Surrogate-model predictions

Q: What does surrogate r2SCAN give for Te migration by the vacancy mechanism in Al2O3 (R-3c) (corundum, on O's site, paired with a vacancy of O, charge +2)?
A: The kinetic barrier to long-range diffusion is 3.92 eV.